Estimated by a model fitted to DFT

formula & functional & remark & result \\
\hline
hexagonal MgB$_{2}$(10$\bar{1}$1) on top of cubic YNi$_{2}$(111) & ML-r2SCAN+rVV10 & - & separation work 3.13 J/m2 \\
Fddd TiGe2(111) on P42/mnm RuO2(110) & ML-r2SCAN+rVV10 & - & separation work 2.12 J/m2 \\
Pm-3m TbHg(100) on C2/m TaSb2(10-1) & ML-r2SCAN+rVV10 & - & separation work 2.48 J/m2 \\
hexagonal YSi$_{2}$(11$\bar{2}$0) on top of tetragonal Pt$_{2}$Si(100) & ML-r2SCAN+rVV10 & - & separation work 2.45 J/m2 \\
cubic Al(111) on top of rhombohedral ZnGeO$_{3}$(0001) & ML-r2SCAN+rVV10 & this method failed a lab check: work of separation & separation work 1.08 J/m2 \\
tetragonal V$_{8}$N(110) on top of cubic PbS(100) & ML-r2SCAN+rVV10 & this method failed a lab check: work of separation & separation work 3.06 J/m2 \\
cubic TaIr$_{3}$(100) on top of cubic HoTl(100) & ML-r2SCAN+rVV10 & - & separation work 4.79 J/m2 \\
tetragonal Nb$_{3}$Si$_{2}$(110) on top of rhombohedral MoB$_{2}$(01$\bar{1}$2) & ML-r2SCAN+rVV10 & - & separation work 4.1 J/m2 \\
R-3m CuRhO2(10-14) on F-43m AlSb(110) & ML-r2SCAN+rVV10 & - & separation work 2.08 J/m2 \\
tetragonal Zr$_{3}$Te(110) on top of rhombohedral TlSbTe$_{2}$(01$\bar{1}$2) & ML-r2SCAN+rVV10 & this method failed a lab check: work of separation & separation work 2.8 J/m2 \\
P-3m1 Ge2Sb2Te5(0001) on Pm-3m TlCl(100) & ML-r2SCAN+rVV10 & - & separation work 0.22 J/m2 \\
Fm-3m TaN(100) on Fm-3m LiH(100) & ML-r2SCAN+rVV10 & this method failed a lab check: work of separation & separation work 1.27 J/m2 \\
R-3c PrAlO3(01-12) on Fd-3m Si(110) & ML-r2SCAN+rVV10 & - & separation work 1.68 J/m2 \\
cubic ZrIr$_{3}$(110) on top of cubic BAs(110) & ML-r2SCAN+rVV10 & this method failed a lab check: work of separation & separation work 4.06 J/m2 \\
P4/nmm Ta2Se(001) on Fm-3m NaF(100) & ML-r2SCAN+rVV10 & this method failed a lab check: work of separation & separation work 0.27 J/m2 \\
orthorhombic Zr$_{2}$Se(100) on top of trigonal ZrTe$_{2}$(0001) & ML-r2SCAN+rVV10 & - & separation work 0.75 J/m2 \\
tetragonal Mo$_{2}$B(101) on top of hexagonal La$_{10}$Si$_{8}$O$_{3}$(10$\bar{1}$0) & ML-r2SCAN+rVV10 & - & separation work 2.92 J/m2 \\
orthorhombic Cu$_{3}$Al(001) on top of monoclinic CuAl(10$\bar{1}$) & ML-r2SCAN+rVV10 & - & separation work 3.38 J/m2 \\
I4/mmm MoSi2(001) on I4/mcm Hf2Si(101) & ML-r2SCAN+rVV10 & - & separation work 3.78 J/m2 \\
cubic K(110) on top of monoclinic Pt$_{5}$Se$_{4}$(001) & ML-r2SCAN+rVV10 & - & separation work 1.32 J/m2 \\
tetragonal CoSn$_{2}$(100) on top of cubic ZnSe(110) & ML-r2SCAN+rVV10 & this method failed a lab check: work of separation & separation work 0.51 J/m2 \\
tetragonal RuO2(100)/rhombohedral LiCoO2(0001) stack & ML-r2SCAN+rVV10 & this method failed a lab check: work of separation & separation work 1.14 J/m2 \\
hexagonal Os(0001) on top of orthorhombic Zr$_{3}$AlN(010) & ML-r2SCAN+rVV10 & - & separation work 4.97 J/m2 \\
Mo(110) on top of PtSi(210) & ML-r2SCAN+rVV10 & this method has passed no lab check, and failed one on pairs that react & ideal work of separation (W$_{sep}$) 3.61 J/m2 \\